A fitted model's guesses for known or invented materials.

Cr4Hf3Nb5Os2PdSn2 (space group I-4m2); ML-r2SCAN meta-GGA; ωp 2.31 eV
amorphous Si79Mg21 oxynitride with 72% N; ML-r²SCAN+rVV10 (remark: a learned potential made the glass); E_form -1.59 eV per atom